Machine-learning estimates, not calculations

Calculations on a defect pair of Cu in an interstitial position and Ti at the Ga position (Cu_i–Ti_Ga) in GaN (gallium(III) nitride) with estimated HSE yield a binding energy (positive if they attract) (Fermi level at mid-gap) of -0.16 eV.

Calculations on a defect pair of Cu in an interstitial position and Zr at the Cd position (Cu_i–Zr_Cd) in CdTe (cadmium telluride) with surrogate HSE (remark: shallow levels aren't counted) yield a transition level above valence band (+3/+1) of 1.03 eV.

Calculations on a defect pair of vanadium in an interstitial position and Cr in an interstitial position in θ-aluminium oxide with estimated HSE yield a binding energy (positive if they attract) (Fermi level at the valence band's top) of -1.89 eV.

With estimated r²SCAN, we obtain for diffusion of interstitial C in rutile germanium oxide (q=+2) a migration barrier of 1.73 eV.

With estimated HSE, we obtain for a defect pair of O in an interstitial position and Te at the Si position (O_i–Te_Si) in 4H-silicon carbide a binding energy (positive if they attract) (Fermi level at mid-gap) of 0.4 eV.

With ML-HSE, we obtain for a defect pair of Ti at the Hf position and Ta at the Hf position (Ti_Hf–Ta_Hf) in polar orthorhombic hafnium dioxide in Pca21 a binding energy (positive if they attract) (Ta_Hf(-2) + Ti_Hf(-2) → Ta_Hf–Ti_Hf(-4)) of -0.21 eV.

Calculations on a vacancy of In next to a vacancy of In in bixbyite In2O3 in Ia-3 with ML-estimated HSE (remark: shallow levels aren't counted) yield a transition level above valence band (0/-1) of 1.97 eV.

With ML-estimated HSE, we obtain for In on Zr's site next to Mg on Hf's site in HfZrO4 in Pc (an ordered alloy) (remark: shallow levels aren't counted) a transition level above valence band (0/-1) of 1.01 eV.

With ML-estimated HSE, we obtain for interstitial Cu next to interstitial N in β-Ga2O3 in C2/m a binding energy (positive if they attract) (Cu_i(+1) + N_i(0) → Cu_i–N_i(+1)) of 0.57 eV.

Calculations on diffusion of interstitial Ru in Ge (germanium) (q=+4) with ML-predicted r²SCAN yield a migration barrier of 1.25 eV.

With estimated HSE, we obtain for a defect pair of O in an interstitial position and Fe at the Si position (O_i–Fe_Si) in β-silicon nitride in P63/m (remark: shallow levels aren't counted) a transition level above valence band (-3/-4) of 4.59 eV.

With ML-HSE, we obtain for diffusion of interstitial P in wurtzite beryllia (q=+5) a migration barrier of 3.57 eV.